Values estimated by a neural network for real and hypothetical materials (not simulated directly)

Calculations on InGa14Sn (space group P4_2/m) with ML-r2SCAN yield a reflectivity (633 nm) of 90.2 %.
With ML-r²SCAN+rVV10, we obtain for Gd2Ga (space group P2_1/m) an unsigned degree of spin polarisation at E_F of 35.8 %.
Calculations on Ta2HgC (space group P63/mmc) with ML-r2SCAN yield a F_vib including zero-point energy at 1000 K of -349 meV atom⁻¹.
Calculations on Ca3Al3Cu2Rh4 (space group Cmmm) with ML-r2SCAN yield an unscreened Drude plasma energy of 3.47 eV.